Surrogate-model predictions

HfO2 in Pca21, interstitial Ni next to interstitial O by ML-predicted HSE -> E_bind (Ni_{i}³⁺ + O_{i}⁰ → (Ni_{i}-O_{i})³⁺, positive if bound) 0.34 eV
rhombohedral LaAlO3, V_{La}–Mn_{La} by ML-HSE -> E_bind (Mn_{La}⁻ + V_{La}³⁻ → (Mn_{La}-V_{La})⁴⁻, positive if bound) -0.26 eV
corundum (Al2O3), Ni_{i}–Si_{Al} by estimated HSE -> E_bind (Fermi level at the valence band maximum, positive if bound) -1.3 eV
bixbyite Y2O3, Ga_{Y}–Al_{Y} by ML-estimated HSE -> E_bind (neutral defects, positive if bound) 0.45 eV